Estimates, from a fitted model

ML-estimated formation enthalpy [eV/atom]
Ca3C2O4 = -2.41
CaCo5La3O13 = -2.38
BaCl2O6 (C2/c) = -0.89
EuPt = -1.02
Cu3Hf2 = -0.15
SmSbO4 = -2.66
K2Ni2O5Zr = -2.17
Ca5O4Se = -3.08
F4GdLaO = -4.28
Cr6Rb2S6 = -0.94
Cl6ErK2Na = -2.42
Cu2F7Ge = -2.16
NaH2ClO2 = -1.02
Rb2ZnI4 = -1.34
CoN2 (I4/mmm) = 0.26
Rh6Si3Zn = -0.73
Ge2O7Pr2 = -2.89
BrErTe = -1.77
Cs3Sb1.65Bi0.35Cl9 = -1.59
La3EuBN5 = -1.50
SiAg3 = 0.04
Br9Cs3Tl2 = -1.27
As2La4Se3 = -2.05
Gd2Sb7 = -0.59
Cl17Mg3Na6Sb = -1.86
BiCs2 (P4/nmm, #129) = -0.54
RbSe2 (I4/mmm) = -0.74
AgCeF4 = -3.36
INO = 0.24
O12PtSr4Zr3 = -3.20
Pt2Ru5 = -0.01
Ag2Ir2PtF14 = -1.44